Surrogate-model predictions

[ML-HSE06] monoclinic HfO2, La on Hf's site next to interstitial Na: binding energy (positive if they attract) (La_Hf(+1) + Na_i(+1) → La_Hf–Na_i(+2)) = 0.07 eV
[estimated HSE06] β-Ga2O3, first-neighbour pair formed by the Li_Ga substitutional defect and the Y_Ga substitutional defect: binding energy with pair and constituents neutral = 0.57 eV
[ML-HSE06] diamond cubic Si (space group Fd-3m), nearest-neighbour pair of the C interstitial and an interstitial Li atom: binding energy (positive if they attract) (Fermi level at mid-gap) = 0.76 eV
[ML-predicted HSE06] C-type Sc2O3, C on Sc's site next to interstitial F: neutral binding energy = 4.69 eV
[ML-predicted HSE06] low quartz (SiO2), Fe_Si-Zr_Si complex: reaction energy gain for Fe_Si(+1) + Zr_Si(0) → Fe_Si–Zr_Si(+1) = 0.33 eV
[ML-predicted HSE06] beta-Si3N4 (space group P63/m), Mg replacing a Si atom paired with substitutional Zr on the Si sublattice: energy gain upon Mg_Si(0) + Zr_Si(0) → Mg_Si–Zr_Si(0) = 0.55 eV
[estimated HSE06] zinc-blende SiGe, single O atom replacing Ge adjacent to Ga substituting for Si, an ordered alloy: complex binding energy, Ga_Si(-1) + O_Ge(0) → Ga_Si–O_Ge(-1) = 0.71 eV
[ML-estimated HSE06] diamond-cubic Ge (space group Fd-3m), H_i-N_i complex: binding energy evaluated at the valence band's top = 1.43 eV